Estimates, from a fitted model

For each compound: ML-estimated bulk modulus K [gigapascals]; ML-estimated coefficient of thermal conductivity [W/(m K)]; ML-estimated formation enthalpy [eV/atom]; ML-estimated isotropic shear modulus [GPa]; ML-estimated point of fusion [K]
TiKSbO<sub>5</sub> | 93 2.5 -2.42 51 1512
Tb<sub>4</sub>As<sub>3</sub> | 85 3.4 -1.47 42.2 2260
Co<sub>0.8</sub>O<sub>0.2</sub> | 169 18 -0.34 61 1501
BeNiCl4 | 21.0 2.4 -1.32 11.9 757
TaNbP [Pnma] | 226 17 -0.85 120 2584
NbCs<sub>2</sub>F<sub>7</sub> | 16.3 0.9 -3.28 8.8 692
Bi<sub>2</sub>Se<sub>2.28</sub>S<sub>0.72</sub> | 41.6 0.9 -0.30 20.3 981
ordered Al<sub>0.5</sub>In<sub>0.5</sub>F<sub>3</sub> [R-3, #148] | 23.5 5.8 -3.36 38.0 1259